These calculated values have been blurred a little, so none is exact.

Estimated energy difference ΔE for Ge-site substitution in bulk-like Ge, measured from the main interface site for Pb in place of Ge or Si at the interface of Ge on Si(001) (1.69×10¹⁴ per cm²) (approximate r²SCAN): 0.00 eV.
The approximate HSE06 prediction for the energy at the N site in the second atomic layer of GaN relative to the main interface site of Se in place of N at the interface of AlN on GaN(0001) (2.85×10¹⁴ per cm²) is 0.05 eV.
The energy of an interstitial in bulk GaN relative to the main interface site obtained with approximate HSE06 for an interstitial hydrogen atom at the interface of In0.25Ga0.75N grown on (0001)-oriented GaN (2.85 x 10^14 cm^-2) is about 0.6 eV.
Next is Sn substituting for Ge or Si at the Si0.75Ge0.25/Si(110) heterointerface (1.19 x 10^14 cm^-2) (remark: the alloy is an ordered stand-in), where approximate r²SCAN puts the relative energy when substituting for Si in the 5th Si atomic layer (main interface site = 0) at about 0.02 eV.
Within approximate HSE06, the dopant energy on the Ge lattice site in the second Ge atomic layer from the interface, relative to the primary interface site for GaAs on Ge(110) with B incorporated on Ge sites at the interface (1.46 x 10^14 cm^-2) comes to about 0.0 eV.
According to approximate r²SCAN, the energy change on moving the impurity from the main interface site to the Ge site in the bulk of Si0.75Ge0.25 for Sn substituting for Ge or Si at the Si0.75Ge0.25/Si(110) heterointerface (1.19 x 10^14 cm^-2) (remark: the alloy is an ordered stand-in) equals 0.1 eV.
For a system consisting of Zn substituting for Al or Ga at the Al0.25Ga0.75As/GaAs(001) interface (1.56 x 10^14 cm^-2), the approximate r²SCAN energy change on moving the impurity from the main interface site to the Ga site in the bulk of Al0.25Ga0.75As is 0.07 eV.
